Machine-learning estimates, not calculations

Cmcm NiB(111) on Cmcm Pd3Te2(010) by estimated r2SCAN+rVV10 -> work of separation 2.11 J/m2
P-3m1 Sb2Te(0001) on Ibam SiSe2(100) by estimated r2SCAN+rVV10 (remark: this method failed a lab check: work of separation) -> work of separation 0.17 J/m2
film of YAg(111) (Pm-3m) on Nd2O2S(0001) (P-3m1) by estimated r2SCAN+rVV10 (remark: this method failed a lab check: work of separation) -> work of separation 1.4 J/m2
film of SrNbO3(010) (Pnma) on NbN(10-10) (P-6m2) by estimated r2SCAN+rVV10 -> work of separation 2.54 J/m2